# Approximate values from a learned model for materials that may not exist (not simulated directly)

Formula & Space group & Functional & Estimated least direct gap [eV] \\
\hline
Ca$_8$As$_5$Cl & No. 82 & ML-HSE06 hybrid DFT & 2.2 \\
CsLa$_2$PaO$_6$ & No. 164 & ML-HSE06 hybrid DFT & 5.0 \\